A fitted model's guesses for possibly hypothetical materials (not calculations):

Within ML-HSE06 with spin–orbit coupling, the Ge1−xSnx (x = 0.0625)/ZnS1−xTex (x = 0.375) interface, coherently strained to (001)-oriented ZnSe (remark: this method failed a lab check) is found to have a CBO (ZnS0.625Te0.375 − Ge0.9375Sn0.0625) of 0.3 eV.
NiZn on amorphous Al2O3 with 7 O/nm² between them was studied in ML-DFT (r2SCAN) (remark: a learned potential made the glass), where its work of separation W_sep without relaxation equals 2.7 J/m².